Estimates, from a fitted model

compound | ML-estimated bulk modulus B [gigapascals]
Ni3P2S8 (space group P-3m1): 28
Ru3C8O8: 16
tetragonal BiSnS2Br (space group I4/mmm): 31
CaO12: 15
Br2O5 (dibromine pentoxide): 17
YOs0.57B5.13: 210
Ga6S: 57
Nb3.01Ge0.99: 170
SiH5C2AsO3: 14
LaSr2Cl2F5: 62
Sr3Ce2I2O5: 56
CsGaSi2O6: 50
NaTe: 18
Pd2MgO4: 160
NiHO2: 110
Cu4Ba5Sb6: 47
TlO2: 150
VNbMn: 210
GaH3 (gallane): 9
Rb2Ge3C2Se2N6: 19
MoGe: 200
Mo3Pt2N: 380
Ga3Se4: 44
Ni2Er2O5: 170
Ba1.01Fe0.01Si0.98Sn0.91S0.1O5 (space group C2/c): 100
CsO3 (cesium ozonide): 16
Mn7I3O9: 69
PbCu2O4: 130
orthorhombic CoNaGeO4 (space group Pnma): 100
AlCoIr0.05MnRu0.95: 190
Mn1.9Sn1.1P: 75
B6Co: 220